Estimates for ideal, clean interfaces

crystal; theory; remark; result
Co₂Si(100)/NbB(010) interface; ML-estimated r2SCAN+rVV10; -; work of interfacial separation 6.05 J/m²
YCo₅(10-10)/tetragonal YSi₂(103) interface; ML-estimated r2SCAN+rVV10; -; work of interfacial separation 3.67 J/m²
Pr(0001)/MgGeN₂(100) interface; ML-estimated r2SCAN+rVV10; this method failed a lab check: work of separation; work of interfacial separation 2.26 J/m²
NdTe(100)/SrPd₅(0001) interface; ML-estimated r2SCAN+rVV10; -; work of interfacial separation 2.76 J/m²
Pb(001)/Ti-terminated CaTiO₃(010); ML-estimated r2SCAN+rVV10; this method failed a lab check: a work of adhesion's change between two substrates; work of separation (WoS) 0.45 J/m²
P-3m1 Ta2C(01-11) on P4/mmm NbRu(101); ML-estimated r2SCAN+rVV10; -; work of interfacial separation 4.44 J/m²
FePt(001)/Ru₂Si(001) interface; ML-estimated r2SCAN+rVV10; -; work of interfacial separation 4.41 J/m²
K₂S(111)/MgTe(10-10) interface; ML-estimated r2SCAN+rVV10; -; work of interfacial separation 0.48 J/m²
LaCu₂(10-11)/FePt(001) interface; ML-estimated r2SCAN+rVV10; -; work of interfacial separation 3.56 J/m²
WSi₂(001)/ZrOS(110) interface; ML-estimated r2SCAN+rVV10; this method failed a lab check: work of separation; work of interfacial separation 1.29 J/m²
P63/mmc Pt2B(0001) on P6/mmm LaCu2(0001); ML-estimated r2SCAN+rVV10; -; work of interfacial separation 3.19 J/m²
Ti₂AlN(0001)/KPrO₂(10-14) interface; ML-estimated r2SCAN+rVV10; this method failed a lab check: work of separation; work of interfacial separation 1.05 J/m²
Ir(001)/OsB₂(210); ML-estimated r2SCAN+rVV10; this method has passed no lab check, and failed one on pairs that react; work of separation (WoS) 4.37 J/m²
P-62m TaN(11-20) on P42/mnm CrO2(100); ML-estimated r2SCAN+rVV10; -; work of interfacial separation 2.25 J/m²
Ni(001)/PbWO₄(001); ML-estimated r2SCAN+rVV10; this method failed a lab check: a work of adhesion's change between two substrates; work of separation (WoS) 1.34 J/m²
ZrAl₃(001)/Ag(110) interface; ML-estimated r2SCAN+rVV10; -; work of interfacial separation 2.35 J/m²